ML-r²SCAN predicts that TaC on an InAlAs₂ (110) substrate has a specific interfacial energy of 1.4 J/m².

ML-r²SCAN predicts that MoRh3 on AlSb(110) has a specific interfacial energy of 0.1 J/m².